Estimates for ideal, clean interfaces

Crystal & Theory & Ideal work of separation (W$_{sep}$) [J/m2] \\
\hline
L21 Co$_{2}$FeAl(111)/cubic PtSn$_{2}$(111) interface & estimated r2SCAN+rVV10 & 2.67 \\
cubic Ir(110)/cubic Ir$_{3}$Ge$_{7}$(100) interface & estimated r2SCAN+rVV10 & 3.93 \\
tetragonal AgLaOS(001)/cubic LaN(100) interface & estimated r2SCAN+rVV10 & 1.58 \\
P21/m Nb2Se3(10-1) on Fd-3m ScNi2(111) & estimated r2SCAN+rVV10 & 1.84 \\